ML estimates for possibly hypothetical materials (not simulated directly)

crystal; symmetry; functional; bulk modulus K [GPa]
trigonal YTa₂Ni₃; P3̄m1, no. 164; ML-r²SCAN; 152
monoclinic Ge₇S; Pm, no. 6; ML-r²SCAN; 56